All values below are estimates from a machine-learned model of what the named method would give, not calculations or measurements. Some random noise has been added.

In the case of the first-neighbour pair formed by one Cr atom in place of a host Si atom and Sc on the Si sublattice in Si, the binding energy (energy released when two neutral defects form a neutral pair) from ML-HSE06 is about 2.3 eV.
In this work, the defect-pair binding energy (all species neutral, positive for attraction) for substitutional Ge on the Si site immediately neighbouring interstitial Al in Si at the ML-HSE06 level is 0.46 eV.
For a pair of adjacent defects in SiGe comprising the Ag-on-Ge substitution and the C-on-Ge substitution (remark: all defects neutral), we find the ML-HSE06 defect-defect binding energy to be 0.2 eV.
This section concerns a vacancy on the Ge sublattice with interstitial W as its nearest neighbour in SiGe (F-43m) (remark: all defects neutral), whose defect-defect binding energy in ML-HSE06 is about 2.49 eV.
System: the nearest-neighbour pair of one O atom in an interstitial position and one Li atom in an interstitial position in SiGe; functional: ML-HSE06; binding energy (cost of moving the two defects far apart, all species neutral): 0.70 eV.
In ML-HSE06, the interstitial trapping energy associated with the Ni interstitial held at a monovacancy with one Mg substituted in its first shell in Ge (Fd-3m) (remark: all defects neutral) is 1.9 eV.
